Machine-learning estimates, not calculations

Formula & Symmetry & System & Method & Remark & Result \\
\hline
corundum (Al$_{2}$O$_{3}$) & - & W incorporated on the Al sublattice complexed with La incorporated on the Al sublattice & ML-predicted HSE06 hybrid DFT & shallow levels aren't counted & (0/-1) level's depth below the conduction band minimum 1.68 eV \\
Si & - & Mn in an interstitial position complexed with a substitutional Pd dopant & surrogate HSE06 hybrid DFT & shallow levels aren't counted & (+2/+1) level's depth below the conduction band minimum 1.1 eV \\
HfO$_{2}$ & Pca2$_{1}$, #29 & In incorporated on the Hf sublattice complexed with Al incorporated on the Hf sublattice & surrogate HSE06 hybrid DFT & shallow levels aren't counted & (0/-2) level's depth below the conduction band minimum 4.64 eV \\
ZnO & - & N incorporated on the O sublattice complexed with Mg incorporated on the Zn sublattice & ML-estimated HSE06 hybrid DFT & shallow levels aren't counted & (0/-1) level's depth below the conduction band minimum 0.97 eV \\
3C-SiC & - & F in an interstitial position complexed with Mo incorporated on the Si sublattice & estimated HSE06 hybrid DFT & shallow levels aren't counted & (+1/0) level's depth below the conduction band minimum 0.98 eV \\
InGaZnO$_{4}$ & P2/m, #10 & Se incorporated on the O sublattice complexed with Na incorporated on the In sublattice, ordered arrangement of the alloy atoms & ML-predicted HSE06 hybrid DFT & shallow levels aren't counted & (-1/-2) level's depth below the conduction band minimum 1.06 eV \\
wurtzite GaN & P63mc & Na on Ga's site next to interstitial N & ML-predicted HSE06 hybrid DFT & shallow levels aren't counted & (0/-1) level's depth below the conduction band minimum 1.72 eV \\